Crystal & Symmetry & Theory & RI at 589 nm \\
\hline
Cs6Po2Se & P-3m1 & ML-r2SCAN shifted to the HSE06 gap with spin–orbit coupling & 2.39 \\